Predictions of a model fitted to DFT for real and hypothetical materials (not first-principles results).

Ir3Cr on amorphous Al2O3 by ML-r2SCAN (remark: a learned potential made the glass) → unrelaxed work of separation 1.8 J/m²
Sc2HfTaCu4 (R-3m) by ML-r2SCAN → formation energy -0.1 eV per atom